Approximate values: calculated results with some random noise added.

We consider Ni2In on In2AsP(001) (remark: this method failed its lab check), for which the approximate r2SCAN with HSE06 band edges n-type SBH is 0.68 eV.
The entry for P4/mmm TiAlN2(001) [rock salt (100)] on Fm-3m GeTe(100) (remark: this method failed a lab check: a barrier's change between two metals on one substrate) records the approximate r2SCAN+rVV10 with HSE06 band edges n-type SBH as about -0.20 eV.
Going by approximate r2SCAN with HSE06 band edges, the n-type SBH for BP(001) covered by ScSn2 (remark: this method failed its lab check) should be about 0.9 eV.
What does approximate r2SCAN+rVV10 with HSE06 band edges give for the n-type SBH of orthorhombic ScSi(111) on a SiC(110) (F-43m) substrate (remark: this method failed a lab check: a barrier's change between two metals on one substrate)? 0.14 eV.
For a system consisting of In(101) on Nb2O5(110) (B-type pentoxide structure), the approximate r2SCAN+rVV10 with HSE06 band edges n-type SBH is about 0.56 eV.
For SiGe(100) covered by NbPtSi (remark: this method failed its lab check), the n-type SBH expected from approximate r2SCAN with HSE06 band edges is 1.04 eV.
For the CuZn(110)/rock salt-type MgO(001) interface, the approximate r2SCAN+rVV10 with HSE06 band edges n-type SBH is 4.18 eV.
What does approximate r2SCAN+rVV10 with HSE06 band edges give for the n-type SBH of the Y(0001)/single-layer SnS contact (remark: the sheet didn't stay whole; this method failed a lab check: a barrier's change between two contacts, against spectra)? 0.61 eV.
Question: For Fddd TiSi2(001) on I41/a BaMoO4(001) (remark: this method failed a lab check: a barrier's change between two metals on one substrate), what is the n-type SBH in approximate r2SCAN+rVV10 with HSE06 band edges? Answer: 0.55 eV.
For reference, the approximate r2SCAN+rVV10 with HSE06 band edges n-type SBH for cubic Rh(111) on a cubic K2O(111) substrate (remark: this method failed a lab check: a barrier's change between two metals on one substrate) is about 3.04 eV.
Estimated n-type SBH for hexagonal Pd2Si(10-10) on a rhombohedral BaNiF6(11-20) substrate (remark: this method failed a lab check: a barrier's change between two metals on one substrate) (approximate r2SCAN+rVV10 with HSE06 band edges): about 0.01 eV.
Q: What is the approximate r2SCAN+rVV10 with HSE06 band edges n-type SBH for orthorhombic ScGe2(010) on a rhombohedral KNdS2(10-14) substrate (remark: this method failed a lab check: a barrier's change between two metals on one substrate; 4f levels left out)? A: 1.1 eV.
Next is SiGe(110) covered by RhPb (remark: this method failed its lab check), where approximate r2SCAN with HSE06 band edges puts the n-type SBH at 0.4 eV.
The approximate r2SCAN with HSE06 band edges value of the n-type SBH for BeTe(001) covered by Er3Si5 (remark: this method failed a lab check: a barrier's change between two contacts on one III–V crystal; this method failed a lab check: a barrier's change between two nitrides or other such compounds on Si or Ge; 4f levels left out) is 2.1 eV.
For the n-type SBH for CdS(0001) covered by CoSi (remark: this method failed a lab check: a barrier's change between two contacts on one III–V crystal; this method failed a lab check: a barrier's change between two nitrides or other such compounds on Si or Ge), the approximate r2SCAN with HSE06 band edges value is 0.68 eV.
Within approximate r2SCAN+rVV10 with HSE06 band edges, the n-type SBH for Pmmn CuTe(001) on R-3m GaGeTe(0001) (remark: this method failed a lab check: a barrier's change between two metals on one substrate) comes to about 0.68 eV.
